The ML-estimated bulk modulus B of Y11Ta3S24 takes the value 78 GPa.
The ML-estimated bulk modulus B of Cs5TlPt6Cl20 takes the value 17 GPa.
The ML-estimated bulk modulus B of YPt3Si takes the value 150 GPa.
The ML-estimated bulk modulus B of Cr2SnO4 takes the value 130 GPa.